Estimates for ideal, clean interfaces

Al(111) covered by ThN(111); ML-estimated r²SCAN+rVV10; W_sep: 3 J/m2
Y(0001) on RuO2(110) (rutile structure); ML-estimated r²SCAN+rVV10 (remark: this method has passed no lab check, and failed one on pairs that react); W_sep: 5.6 J/m2
Mo₂C(010) covered by LaPd₃(110); ML-estimated r²SCAN+rVV10; W_sep: 3.5 J/m2
NaCl(110) covered by TaN(11-20) [P-6m2]; ML-estimated r²SCAN+rVV10 (remark: this method failed a lab check: work of separation); W_sep: 0.7 J/m2
NdCd(100) covered by NbRu(110); ML-estimated r²SCAN+rVV10; W_sep: 3.3 J/m2
CoAl(110)/X1 oxyorthosilicate-type La₂SiO₅(100) interface; ML-estimated r²SCAN+rVV10 (remark: this method failed a lab check: a work of adhesion's change between two substrates); W_sep: 1.1 J/m2
MgGeP₂(110) covered by ScSi(010); ML-estimated r²SCAN+rVV10 (remark: this method failed a lab check: work of separation); W_sep: 1.7 J/m2
MgTe₂O₅(001) covered by CuAlS₂(110); ML-estimated r²SCAN+rVV10; W_sep: 0.9 J/m2